{"formula": "Cs2CuBrCl6", "sg": "I4/mmm", "xc": "ML-r²SCAN+rVV10 shifted to the HSE06 gap", "Δn at 589 nm": 0.95}
{"formula": "La₂SF₄", "sg": "R-3m, no. 166", "xc": "ML-r²SCAN shifted to the HSE06 gap", "Δn at 589 nm": 0.0204}
{"formula": "PrGaTe₃", "sg": "C2/m, no. 12", "xc": "ML-r²SCAN+rVV10 shifted to the HSE06 gap", "Δn at 589 nm": 0.49}
{"formula": "Li2PaSb2O7", "sg": "P-1", "xc": "ML-r²SCAN shifted to the HSE06 gap", "Δn at 589 nm": 0.132}
{"formula": "S16H12Se", "sg": "P-1", "xc": "ML-r²SCAN+rVV10 shifted to the HSE06 gap", "Δn at 589 nm": 0.29}
{"formula": "C23H27N3O3S", "sg": "P1", "xc": "ML-r²SCAN+rVV10 shifted to the HSE06 gap", "Δn at 589 nm": 0.43}
{"formula": "Si₂VO₆", "sg": "P4₂/mnm, no. 136", "xc": "ML-r²SCAN+U shifted to the HSE06 gap", "Δn at 589 nm": 0.109}
{"formula": "C₆H₇K₂NO₉Se", "sg": "P-1, no. 2", "xc": "ML-r²SCAN+rVV10 shifted to the HSE06 gap", "Δn at 589 nm": 0.36}
{"formula": "Na2BaGeF8", "sg": "P-1", "xc": "ML-r²SCAN shifted to the HSE06 gap", "Δn at 589 nm": 0.0130}
{"formula": "Ag2ZnSiSe4", "sg": "Pmn21", "xc": "ML-r²SCAN shifted to the HSE06 gap", "Δn at 589 nm": 0.142}
{"formula": "Eu(IO3)3", "sg": "P21/c", "xc": "ML-r²SCAN+rVV10 shifted to the HSE06 gap", "Δn at 589 nm": 0.131}
{"formula": "LaHgSbF", "sg": "C2/c", "xc": "ML-r²SCAN shifted to the HSE06 gap", "Δn at 589 nm": 1.05}